Surrogate-model predictions for possibly hypothetical materials (not simulated directly):

Formula; Space group; Functional; Remark; Result
NaNdSiSn2O8(1 1 1) surface; Pmc2_1; ML-r2SCAN; -; surface energy 1.3 J m-2
WNi4 on a GaN(000-1) substrate; -; ML-r2SCAN; -; areal energy density of the interface 2.2 J m-2
amorphous SiBOH (atomic ratio Si:B:O:H = 7:76:4:13, density 1.639 g/cm³); -; ML-r²SCAN+rVV10; a learned potential made the glass; per-atom formation energy 0.1 eV atom⁻¹
Ca2MgInGa2; P4/mmm; ML-r2SCAN; -; K_0 44 GPa
wurtzite-derived Zn2PN3(100) deposited on hexagonal Ho(0001); -; ML-r²SCAN+rVV10; this method failed a lab check; work of separation 3.0 J m-2
orthorhombic CaSO4(100)/monoclinic In2Ge2O7(010) stack; -; ML-r²SCAN+rVV10 with HSE06 band edges; -; valence-band edge of CaSO4 above that of In2Ge2O7 -0.4 eV
SrCdTeO3; R3; ML-r2SCAN; -; electronic part of the relative permittivity (ε_el) 4.1
LaPt3Au2(1 1 0) surface; Cmmm; ML-r²SCAN+rVV10; -; work function 4.0 eV
SrxCa1−xSnO3 (x = 0.5)–AgTaO3 heterointerface grown on LaAl0.75Y0.25O3(001); -; an ML model of a dielectric-dependent hybrid+SOC; this method failed a lab check; conduction-band edge of AgTaO3 above that of Sr0.5Ca0.5SnO3 -0.5 eV
TiPd8In2; C2/m; ML-r2SCAN; -; K_0 163 GPa
Ge1−xSnx (x = 0.0625)–GaAs0.125P0.5Sb0.375 heterointerface grown on Ge(110); -; ML-HSE06+SOC; this method failed a lab check; valence-band edge of Ge0.9375Sn0.0625 above that of GaAs0.125P0.5Sb0.375 0.4 eV
C10H21ClN2O; P2_1; ML-r2SCAN; -; r2SCAN-BTE orientationally averaged lattice thermal conductivity at room temperature in the isotopically pure limit 1.3 W m⁻¹ K⁻¹